Rough figures, taken from calculations and perturbed at random.

Approximate DFT-HSE06 puts the E_b (neutral pair from neutral constituents, > 0 is attractive) for a native F interstitial adjacent to Na at the Ca position in fluorite CaF2 at about 0.33 eV.
We consider cubic K2Pt(110) with a monoclinic As2Se3(010) overlayer, for which the approximate r2SCAN+rVV10 with HSE06 band edges E_v(As2Se3) - E_v(K2Pt) is about 0.02 eV.
In the approximate DFT-HSE06 description of the O interstitial at the interface between Si0.5Ge0.5 and the Ge(001) substrate (1.55×10¹⁴/cm²) (remark: the alloy is an ordered stand-in), the partitioning energy (bulk Si0.5Ge0.5 minus bulk Ge) is about -1.86 eV.
Estimated energy of the lowest-lying structure found with net charge 0 and pair distance 3.61 Å, referenced to the closest pair for B on C's site next to vanadium (V, which isn't a vacancy) on Si's site in 4H-SiC (P63mc) (approximate DFT-r2SCAN): 0.6 eV.
Approximate DFT-r2SCAN | Si in place of Al, Ga or In at the interface of In0.5Al0.5As on In0.5Ga0.5As(001) (1.44×10¹⁴ per cm²) | E(solute at interface) − E(solute in bulk In0.5Al0.5As) | -0.24 eV
The approximate DFT-r2SCAN functional places the E_b ((Mg_Hf-H_i) (q = -1) from Mg_Hf (q = -2) + H_i (q = +1), > 0 is attractive) for interstitial H adjacent to Mg at the Hf position in ordered Hf0.5Zr0.5O2 (Pc, ordered arrangement of the alloy atoms) at about 0.85 eV.
Next is Zr at the Hf position adjacent to Al at the Hf position in monoclinic HfO2 (P21/c), where approximate DFT-HSE06 puts the E_b (neutral pair from neutral constituents, > 0 is attractive) at about 0.08 eV.
Evaluating the E_v(Si0.125Ge0.875) - E_v(Si0.375Ge0.625) for the Si1−xGex (x = 0.875)–Si1−xGex (x = 0.625) heterointerface on Si0.5Ge0.5(001) with approximate HSE06 + spin-orbit coupling gives about 0.32 eV.
Approximate PBE0 E_b ((Al_Hf-Ti_Hf) (q = -1) from Al_Hf (q = -1) + Ti_Hf (q = 0), > 0 is attractive) for Ti at the Hf position adjacent to Al at the Hf position in o-HfO2 (Pca21): 0.07 eV.
For the Gibbs energy of GB segregation for K in Ti at 500 K, the approximate DFT-r2SCAN value is about -0.44 eV.
For the E_b ((Se_Si-Se_Si) (q = +1) from Se_Si (q = 0) + Se_Si (q = +1), > 0 is attractive) of substitutional Se adjacent to substitutional Se in diamond cubic Si, approximate DFT-HSE06 yields about 1.94 eV.
In this work, the energy of the lowest-lying structure found with net charge 0 and pair distance 3.56 Å, referenced to the closest pair for substitutional O adjacent to substitutional Be in C (Fd-3m) at the approximate DFT-r2SCAN level is about 4.59 eV.
In the approximate r2SCAN+rVV10 with HSE06 band edges description of cubic InSb(110) with a rhombohedral KLuS2(0001) overlayer, the E_c(KLuS2) - E_c(InSb) is about 4.39 eV.
For Te at the As position adjacent to Si at the As position in zinc-blende GaAs (F-43m), approximate DFT-HSE06 gives the E_b (neutral pair from neutral constituents, > 0 is attractive) as 1.65 eV.
Based on approximate r2SCAN+rVV10, the work of separation W_sep for an orthorhombic PtSi(101)/hexagonal MgTe(11-20) junction (remark: this method failed a lab check: work of separation) is estimated at about 1.21 J/m2.
